Rough figures, taken from calculations and perturbed at random.

Estimated partition energy (inside Al0.5Ga0.5As less inside GaAs) for Sb replacing As at the interface between Al₀.₅Ga₀.₅As and the GaAs(001) substrate (1.56 x 10^14 cm^-2) (approximate r2SCAN meta-GGA): 0.22 eV.
The table lists the approximate r2SCAN meta-GGA partition energy (inside In0.5Ga0.5P less inside GaAs) for substitutional Te on the As or P site at the In₀.₅Ga₀.₅P/GaAs(001) heterointerface (1.56 x 10^14 cm^-2) as -0.1 eV.
The approximate r2SCAN meta-GGA partition energy (inside Si0.5Ge0.5 less inside Si) for the Si₀.₅Ge₀.₅/Si(001) heterojunction with Tl on an interfacial Ge or Si site (1.69 x 10^14 cm^-2) (remark: the alloy is an ordered stand-in) is -0.24 eV.
For the partition energy (inside GaAs less inside Ge) of F (interstitial) at the boundary between the GaAs layer and the underlying Ge(001) (1.55 x 10^14 cm^-2), approximate HSE06 hybrid DFT yields about -0.19 eV.
Q: What is the approximate r2SCAN meta-GGA partition energy (inside Si0.75Ge0.25 less inside Si) for the Si₀.₇₅Ge₀.₂₅/Si(001) heterojunction with Te on an interfacial Ge or Si site (1.69 x 10^14 cm^-2) (remark: the alloy is an ordered stand-in)? A: -0.11 eV.
The partition energy (inside Si0.5Ge0.5 less inside Si) obtained with approximate HSE06 hybrid DFT for the Si₀.₅Ge₀.₅/Si(001) heterojunction with In on an interfacial Ge or Si site (1.69 x 10^14 cm^-2) (remark: the alloy is an ordered stand-in) is about -0.43 eV.
Question: For Al_Ge or Al_Si at the Ge/Si(111) interface (1.95 x 10^14 cm^-2), what is the partition energy (inside Ge less inside Si) in approximate HSE06 hybrid DFT? Answer: about -0.7 eV.
Estimated partition energy (inside GaAs less inside Ge) for Li (interstitial) at the boundary between the GaAs layer and the underlying Ge(110) (1.46 x 10^14 cm^-2) (approximate r2SCAN meta-GGA): about 0.0 eV.
In approximate r2SCAN meta-GGA, the partition energy (inside Al0.5Ga0.5As less inside GaAs) associated with Be in place of Al or Ga at the interface of Al0.5Ga0.5As on GaAs(001) (1.56×10¹⁴ per cm²) is 0.27 eV.
We consider substitutional Be on the Al or In site at the In₀.₅Al₀.₅As/InP(001) heterointerface (1.43 x 10^14 cm^-2), for which the approximate HSE06 hybrid DFT partition energy (inside In0.5Al0.5As less inside InP) is about -0.22 eV.
Checked the approximate r2SCAN meta-GGA partition energy (inside Si0.5Ge0.5 less inside Ge) for Cl (interstitial) at the boundary between the Si₀.₅Ge₀.₅ layer and the underlying Ge(001) (1.55 x 10^14 cm^-2) (remark: the alloy is an ordered stand-in) and got about -0.27 eV.
System: the Si₀.₅Ge₀.₅/Si(111) heterojunction with B on an interfacial Ge or Si site (1.95 x 10^14 cm^-2) (remark: the alloy is an ordered stand-in); functional: approximate HSE06 hybrid DFT; partition energy (inside Si0.5Ge0.5 less inside Si): about -0.3 eV.
Next is Li (interstitial) at the boundary between the GaAs layer and the underlying Ge(001) (1.55 x 10^14 cm^-2), where approximate r2SCAN meta-GGA puts the partition energy (inside GaAs less inside Ge) at 0.19 eV.
Approximate r2SCAN meta-GGA puts the partition energy (inside In0.25Ga0.75As less inside GaAs) for substitutional Be on the Ga or In site at the In₀.₂₅Ga₀.₇₅As/GaAs(001) heterointerface (1.56 x 10^14 cm^-2) at about -0.09 eV.
